Estimates for ideal, clean interfaces

## Mo₃B₂(110) [P4/mbm]/SrNb₄O₆(001) [P4/mmm] stack
ML-predicted r2SCAN+rVV10 results
work of separation: 1.96 J/m²

## Pt₃Si(11-1) [C2/m]/dititanium nitride (210) [P4₂/mnm] stack
ML-predicted r2SCAN+rVV10 results
work of separation: 4.48 J/m²